Machine-learning estimates, not calculations

Task: estimate the ML-estimated HSE06 result for Ge replacing a B atom paired with a W atom occupying a B site in bulk hexagonal BN (remark: shallow levels aren't counted).
Answer: ε(+3/+2) referenced to the valence band edge 0.72 eV

Q: What does ML-predicted HSE06 give for an extra, interstitial Ni atom beside Ti in place of one Si atom in 4H-SiC?
A: The complex binding energy, Ti_Si(0) + Ni_i(0) → Ti_Si–Ni_i(0) is 0.55 eV.

Q: What does estimated HSE06 give for a complex of Si at a Hf site and interstitial Co in polar orthorhombic HfO2?
A: The binding energy evaluated at the conduction band's bottom is 0.75 eV.

Q: What does ML-predicted r2SCAN give for the +1 state of Ag_i in GaN in P63mc (wurtzite)?
A: The migration barrier is 0.79 eV.

Q: What does ML-predicted r2SCAN give for Co in interstitial configuration [0] in Ga2O3 (β-phase)?
A: The long-range migration barrier is 0.11 eV.

Task: estimate the estimated HSE06 result for B on Mg's site next to Mg on O's site in B1 MgO.
Answer: complex binding energy, B_Mg(+1) + Mg_O(-2) → B_Mg–Mg_O(-1) 4.15 eV

Q: What does ML-predicted DFT-HSE06 give for S on O's site next to interstitial vanadium (V, which isn't a vacancy) in monoclinic ZrO2 in P21/c?
A: The complex binding energy (positive if bound) for S$_\text{O}^{0}$ + vanadium$_\text{i}^{3+}$ → (S$_\text{O}$-vanadium$_\text{i}$)$^{3+}$ is 0.4 eV.

Q: What does ML-HSE06 give for a nearest-neighbor pair of substitutional sodium on the indium sublattice and aluminum in place of one indium atom in cubic In2O3?
A: The binding energy for Al_In(0) + Na_In(-1) → Al_In–Na_In(-1) is 0.49 eV.

Task: estimate the surrogate HSE06 result for As occupying one Al site as a nearest neighbour of Ga at a site normally held by Al in α-Al2O3.
Answer: binding energy (positive if they attract) (between neutral defects) -0.01 eV

Q: What does ML-HSE06 give for one N atom in an interstitial position in the first coordination shell of one N atom in place of a host O atom in α-quartz SiO2?
A: The binding energy (positive if they attract) (Fermi level at the conduction band's bottom) is -0.83 eV.

Task: estimate the estimated HSE06 result for a complex of a missing zirconium atom and interstitial lithium in Hf0.5Zr0.5O2 in hafnia's polar orthorhombic form, with Hf and Zr in alternate (001) planes (remark: shallow levels aren't counted).
Answer: CBM-referenced depth of ε(0/-1) 4.12 eV

Task: estimate the surrogate HSE06 result for the Mn_Al substitutional defect next to substitutional Ta on the Al site in wurtzite AlN in P63mc (remark: shallow levels aren't counted).
Answer: E_C − ε(-1/-2) 0.05 eV

Task: estimate the ML-HSE06 result for one N atom in an interstitial position as a nearest neighbour of N on the O sublattice in wurtzite ZnO.
Answer: binding energy (positive if they attract) (N_O(+1) + N_i(+2) → N_O–N_i(+3)) 2.12 eV

Task: estimate the ML-predicted HSE06 result for P at a site normally held by Ge and K at an interstitial site side by side in germanium.
Answer: binding energy for all-neutral constituents 0.13 eV

Task: estimate the ML-HSE06 result for the first-neighbour pair formed by one Ni atom in an interstitial position and a single Pt atom replacing Si in diamond cubic Si in Fd-3m (remark: shallow levels aren't counted).
Answer: thermodynamic 0/-1 level above the valence band 0.82 eV